Be1 Na1 Nd3 O6 (Pna2_1), (110) face, from the bulk band edges by ML-r2SCAN (remark: 4f levels left out) -> ionization energy 4.7 eV
ordered Zr0.5Ti0.5O2 (C2/m), (010) face, from the bulk band edges by ML-HSE06 -> ionization energy 7.9 eV
Pt1 Se1 (P4_2/mmc), (100) face, from the bulk band edges by ML-r2SCAN -> ionization energy 5.7 eV
Lu1 Nb1 Se4 (P2/c), (102) face, from the bulk band edges by ML-r2SCAN -> ionization energy 5.8 eV
S13 Sb4 V2 (P-1), (011) face, from the bulk band edges by ML-r2SCAN+rVV10 -> ionization energy 5.4 eV
O3 Pb1 Sn1 (Pna2_1), (011) face, from the bulk band edges by ML-HSE06 -> ionization energy 6.1 eV
Gd6 O12 Pu1 (R-3), (10-11) face, from the bulk band edges by ML-HSE06 -> ionization energy 6.4 eV
Ca1 Cd1 Te2 (P-42_1m), (110) face, from the bulk band edges by ML-HSE06 -> ionization energy 5.5 eV
palladium disulfide (C2/c), (100) face, from the bulk band edges by ML-r2SCAN+rVV10 -> ionization energy 5.7 eV
magnesium selenide (F-43m), (110) face, from the bulk band edges by ML-HSE06 -> ionization energy 6.9 eV
C14H11Cl3N4O2 (P-1), (101) face, from the bulk band edges by ML-HSE06 -> ionization energy 6.4 eV
barium chromate (P2_1/c), (100) face, from the bulk band edges by ML-r2SCAN -> ionization energy 7.0 eV
La2 Mg1 Nb1 O6 (Pbam), (110) face, from the bulk band edges by ML-r2SCAN -> ionization energy 2.6 eV
sodium orthotantalate (P2/c), (001) face, from the bulk band edges by ML-r2SCAN -> ionization energy 5.3 eV
Ca5 Nb4 O15 (P-3m1), (01-13) face, from the bulk band edges by ML-r2SCAN -> ionization energy 6.2 eV
O6 Sc1 Sr2 V1 (Fm-3m), (111) face, from the bulk band edges by ML-HSE06 -> ionization energy 4.5 eV
C7H8N2O2 (P-1), (111) face, from the bulk band edges by ML-r2SCAN+rVV10 -> ionization energy 5.6 eV
Ba3 N8 O13 Sb7 Sm3 (C2/m), (001) face, from the bulk band edges by ML-r2SCAN (remark: 4f levels left out) -> ionization energy 4.9 eV
Ba1 Ge1 O8 S2 (R-3m), (02-21) face, from the bulk band edges by ML-r2SCAN -> ionization energy 6.8 eV
tellurium disulfide (C2/m), (111) face, from the bulk band edges by ML-HSE06 -> ionization energy 5.6 eV
O7 Po2 Y2 (P2_1/m), (010) face, from the bulk band edges by ML-HSE06 -> ionization energy 6.0 eV
strontium cobalt tungstate (C2/m), (20-1) face, from the bulk band edges by ML-r2SCAN+U -> ionization energy 4.3 eV
Sn3GeTe3Se4S (Cc), (041) surface, from the bulk band edges by ML-HSE06 -> ionization energy 5.9 eV
B20 H26 Si16 Zn2 (P-1), (100) face, from the bulk band edges by ML-HSE06 -> ionization energy 5.5 eV
Li2W2O7 (Cmc21), (100) surface, from the bulk band edges by ML-r2SCAN -> ionization energy 7.7 eV
Ba3 Ca1 O9 Sb2 (P-3m1), (01-12) face, from the bulk band edges by ML-r2SCAN -> ionization energy 5.5 eV
C12H14N6Ni (P-1), (102) face, from the bulk band edges by ML-HSE06 -> ionization energy 5.8 eV
O4 Se6 Si5 (P4_2/m), (121) face, from the bulk band edges by ML-HSE06 -> ionization energy 6.7 eV
Ca1 F1 Sb1 Se2 (P-1), (001) face, from the bulk band edges by ML-r2SCAN+rVV10 -> ionization energy 5.6 eV
Cr1 F8 In2 Ti1 (P-1), (010) face, from the bulk band edges by ML-HSE06 -> ionization energy 5.0 eV
MgGa2O4 (Cmcm), (130) surface, from the bulk band edges by ML-r2SCAN+U -> ionization energy 6.0 eV
B2 Ga2 O7 Sr1 (R32), (0001) face, from the bulk band edges by ML-HSE06 -> ionization energy 5.6 eV